Surrogate-model predictions

| Compound | Method | Remark | W_sep [J m-2] |
|---|---|---|---|
| cubic Ir(100)/tetragonal AgTaF₆(001) | surrogate r2SCAN+rVV10 | this method failed a lab check: work of separation | 1.08 |
| hexagonal Ti₃Se₄(101̄0)/tetragonal FePt(100) | surrogate r2SCAN+rVV10 | - | 2.76 |
| tetragonal Ti₂N(210)/cubic HfO₂(111) | surrogate r2SCAN+rVV10 | this method failed a lab check: work of separation | 2.12 |
| Pm-3m LaMg(100) on Fm-3m LiF(100) | surrogate r2SCAN+rVV10 | this method failed a lab check: work of separation | 0.37 |
| Pm-3m Ni3Si(111) on R-3m Bi2Te3(0001) | surrogate r2SCAN+rVV10 | this method failed a lab check: work of separation | 1.29 |
| hexagonal MnAs(101̄0)/orthorhombic Ni₂Si(101) | surrogate r2SCAN+rVV10 | - | 2.41 |
| Ta(110) on top of TiSi(110) | surrogate r2SCAN+rVV10 | this method has passed no lab check, and failed one on pairs that react | 3.61 |
| cubic HfW₂(100)/tetragonal In(001) | surrogate r2SCAN+rVV10 | - | 3.53 |
| hexagonal TaB₂(101̄1)/trigonal MgAl₂C₂(0001) | surrogate r2SCAN+rVV10 | this method failed a lab check: work of separation | 1.7 |
| Cu(111) on top of Al-ended Ti₂AlN(0001) | surrogate r2SCAN+rVV10 | this method has passed no lab check, and failed one on pairs that react | 3.3 |
| hexagonal Er(0001)/cubic Nb₃Au(100) | surrogate r2SCAN+rVV10 | - | 3.38 |
| cubic YbHg(111)/orthorhombic MoP₂(111) | surrogate r2SCAN+rVV10 | - | 2.15 |
| tetragonal RuO₂(110)/tetragonal CoF₂(100) | surrogate r2SCAN+rVV10 | this method failed a lab check: work of separation | 0.79 |
| W(110) (Pm3̄n)/cubic HfO₂(110) | surrogate r2SCAN+rVV10 | this method failed a lab check: work of separation | 2.74 |
| P4/mcc NbTe4(110) on I41/amd HfSiO4(101) | surrogate r2SCAN+rVV10 | this method failed a lab check: work of separation | 0.55 |
| rhombohedral TlBiTe₂(0001)/rhombohedral Sr₂NI(101̄4) | surrogate r2SCAN+rVV10 | - | 0.34 |
| monoclinic TiO(201̄)/rhombohedral Ni₃S₂(101̄1) | surrogate r2SCAN+rVV10 | - | 2.22 |
| tetragonal NbAs(103)/trigonal La₂O₃(0001) | surrogate r2SCAN+rVV10 | this method failed a lab check: work of separation | 1.39 |
| cubic NiSi₂(110)/cubic ScPt(110) | surrogate r2SCAN+rVV10 | - | 2.55 |
| cubic Au(110)/cubic AgBr(100) | surrogate r2SCAN+rVV10 | this method failed a lab check: work of separation | 1.19 |
| tetragonal CuAl₂(211)/cubic RbAu(110) | surrogate r2SCAN+rVV10 | this method failed a lab check: work of separation | 1.25 |
| I4/mmm In(101) on Im-3m W(100) | surrogate r2SCAN+rVV10 | - | 3.56 |
| hexagonal Ti₂GaC(0001)/rhombohedral Pt₂Te₃(0001) | surrogate r2SCAN+rVV10 | - | 2.57 |
| cubic Co₂FeAl(110)/orthorhombic BaCu₄S₃(011) | surrogate r2SCAN+rVV10 | this method failed a lab check: work of separation | 2.12 |